Surrogate-model predictions

ML-predicted r2SCAN+rVV10 run on film of La2O2S(0001) (P-3m1) on InP(111)A (F-43m) finished: W_sep = 1.3 J m⁻²
ML-predicted r2SCAN+rVV10 run on film of SrNbO3(100) (Pnma) on MoO3(100) (Pnma) (remark: this method failed a lab check: work of separation) finished: W_sep = 3.3 J m⁻²
ML-predicted r2SCAN+rVV10 run on film of Sr(0001) (P6_3/mmc) on PbSe(100) (Fm-3m) (remark: this method failed a lab check: work of separation) finished: W_sep = 1.4 J m⁻²
ML-predicted r2SCAN+rVV10 run on film of VIr3(111) (Pm-3m) on K2SiF6(111) (Fm-3m) (remark: this method failed a lab check: work of separation) finished: W_sep = 0.4 J m⁻²